Compound; Symmetry; System; Theory; Remark; Result
Hf3Si2 on CdSe(0001); -; -; ML-r2SCAN with HSE06 band edges; this method failed a lab check; n-type barrier height -0.5 eV
K3Rb10TaTe10; P63; -; ML-HSE; -; ε_inf 3.9
NaInSn2P4; No. 82; -; ML-r²SCAN; -; predicted band gap E_g 0.9 eV
InBi(BO3)2; No. 2; -; ML-r2SCAN+U and HSE06; -; ε_inf 3.8
NiBi2S4O15; No. 87; -; ML-r²SCAN; -; modulus of rigidity 31 GPa
Na2PrAsSe2S2; No. 4; -; ML-r2SCAN+rVV10; -; formation energy per atom -1.3 eV per atom
MoPd5Pt2(031) slab; No. 55; -; ML-RPBE; -; E_ads(Cl) from RPBE -1.2 eV
Fr2Rb6Te3Pd4S; No. 63; -; ML-GGA-PBEsol; -; modulus of rigidity 7 GPa
CsTh2Sb3; No. 164; Sb antisite on the Cs site (Sb_Cs); ML-r2SCAN+rVV10 with HSE06 band edges; further charges may be stable; (+/0) level relative to the valence band maximum 0.4 eV
Ba5Sn2B6Ir6; P4/m; -; ML-r2SCAN+rVV10; -; formation energy per atom -0.6 eV per atom
a-SnO2-In2O3-Ga2O3-Al2O3 (22.3 mol% In2O3, 17.7 mol% Ga2O3 and 13.8 mol% Al2O3, balance SnO2); -; -; ML-r2SCAN+rVV10; a learned potential made the glass; density (d) 5.9 g/cm^3
Na2PtO2(010)/NaCl(100) interface, fit 2; -; -; ML-r2SCAN+rVV10 with HSE06 band edges; -; E_v(Na2PtO2) - E_v(NaCl) 3.1 eV